Surrogate-model predictions

| crystal | symmetry | case | method | result |
|---|---|---|---|---|
| zinc-blende GaAs | - | first-neighbour pair formed by the Be_Ga substitutional defect and a single Na atom replacing Ga | ML-predicted HSE06 | binding energy of the complex formed via Be_Ga(-1) + Na_Ga(-2) → Be_Ga–Na_Ga(-3) -0.48 eV |
| monoclinic Ga2O3 | - | Fe on Ga's site next to Ni on Ga's site | estimated HSE06 | complex binding energy with E_F at the conduction band's bottom -0.33 eV |
| 4H-SiC | P63mc | complex of the F_Si substitutional defect and one N atom in an interstitial position at nearest-neighbour separation | ML-HSE06 | stabilization energy of the pair in F_Si(0) + N_i(0) → F_Si–N_i(0) 3.8 eV |
| B4 ZnO | - | Hf substituting for Zn beside a Cu_Zn substitution | ML-estimated HSE06 | binding energy (positive if they attract) (Cu_Zn(0) + Hf_Zn(+2) + e⁻ → Cu_Zn–Hf_Zn(+1)) 0.81 eV |
| diamond-cubic Ge | - | lithium atom at an interstitial site beside tellurium on the germanium site | ML-HSE06 | charge-conserving binding energy for Te_Ge(+2) + Li_i(+1) → Te_Ge–Li_i(+3) -0.56 eV |
| monoclinic HfO2 | - | extra Cu atom between lattice sites and C on the Hf sublattice on neighbouring sites | estimated HSE06 | energy gain upon C_Hf(-3) + Cu_i(-1) → C_Hf–Cu_i(-4) 2.95 eV |
| θ-Al2O3 | - | first-neighbour pair formed by Zn on the Al sublattice and Mn at an interstitial site | ML-estimated HSE06 | pair binding energy (Zn_Al(-1) + Mn_i(+3) → Zn_Al–Mn_i(+2)) 2.32 eV |
| crystalline InGaZnO4, with Ga and Zn ordered in rows | - | complex of one Fe atom in place of a host Ga atom and Fe at a site normally held by Zn at nearest-neighbour separation | estimated HSE06 | E_B (neutral) 0.14 eV |
| quartz-type GeO2 | - | nearest-neighbor pair of silicon replacing a germanium atom and substitutional carbon on the oxygen sublattice | ML-estimated HSE06 | binding energy (Fermi level at the conduction band's bottom) -0.14 eV |
| bulk 2H-WSe2 | - | nearest-neighbour configuration of substitutional Fe on the W site and Cl occupying one Se site | ML-estimated HSE06 | neutral-state association energy 0.46 eV |
| alpha-quartz SiO2 | - | nearest-neighbor pair of an extra, interstitial nitrogen atom and substitutional lithium on the silicon sublattice | estimated HSE06 | complex binding energy, Li_Si(-1) + N_i(0) → Li_Si–N_i(-1) 4.06 eV |
| wurtzite GaN | - | Ag_Ga-Zn_Ga pair | estimated HSE06 | binding energy associated with Ag_Ga(0) + Zn_Ga(0) → Ag_Ga–Zn_Ga(0) 0.54 eV |
| diamond cubic Si | - | Ga_Si-Be_i complex | ML-HSE06 | energy gain upon Ga_Si(-1) + Be_i(+2) → Ga_Si–Be_i(+1) 1.22 eV |
| h-BN | P63/mmc | nearest-neighbor pair of O replacing a N atom and a Hf atom occupying a B site | ML-HSE06 | stabilization energy of the pair in Hf_B(0) + O_N(+1) → Hf_B–O_N(+1) 1.6 eV |
| wurtzite AlN | - | substitutional Cd on the Al site and the Ga-on-Al substitution side by side | ML-estimated HSE06 | charge-conserving binding energy for Cd_Al(+1) + Ga_Al(0) → Cd_Al–Ga_Al(+1) 0.04 eV |
| cubic GaP | - | nearest-neighbour configuration of a single W atom replacing Ga and the Nb_Ga substitutional defect | ML-estimated HSE06 | binding energy (positive if they attract) (Nb_Ga(0) + W_Ga(-1) → Nb_Ga–W_Ga(-1)) 0.38 eV |
| zinc-blende CdTe | F-43m | I on Te's site next to Nb on Cd's site | ML-estimated HSE06 | stabilization energy of the pair in I_Te(+1) + Nb_Cd(+1) → I_Te–Nb_Cd(+2) -0.16 eV |
| monoclinic ZrO2 | P21/c | Ga on Zr's site next to W on Zr's site | surrogate HSE06 | fixed-charge binding energy for Ga_Zr(-1) + W_Zr(+1) → Ga_Zr–W_Zr(0) 0.42 eV |
| HfZrO4 | Pc | vacant Zr site next to an extra, interstitial Na atom, an ordered alloy | surrogate HSE06 | binding energy for v_Zr(-1) + Na_i(+1) → v_Zr–Na_i(0) 1.89 eV |
| bixbyite In2O3 | Ia-3 | substitutional Nb on the In site paired with H at an interstitial site at nearest-neighbour distance | estimated HSE06 | fixed-charge binding energy (q = +1) -0.47 eV |
| HfSiO4 | I41/amd | Y replacing a Hf atom next to substitutional Zr on the Si sublattice | ML-HSE06 | binding energy for Y_Hf(-1) + Zr_Si(0) → Y_Hf–Zr_Si(-1) 0 eV |
| diamond | - | 1NN complex of one Sb atom in place of a host C atom with one B atom in place of a host C atom | estimated HSE06 | binding energy (positive if they attract) (B_C(-1) + Sb_C(+1) + h⁺ → B_C–Sb_C(+1)) 1.6 eV |
| molybdenite (MoS2) | P63/mmc | Ga substituting for Mo directly beside Nb occupying one Mo site | ML-predicted HSE06 | pair binding energy (Ga_Mo(0) + Nb_Mo(-1) + h⁺ → Ga_Mo–Nb_Mo(0)) 0.16 eV |
| fluorite CaF2 | - | one Si atom in place of a host Ca atom adjacent to Hf substituting for Ca | ML-HSE06 | E_B (neutral) 1.51 eV |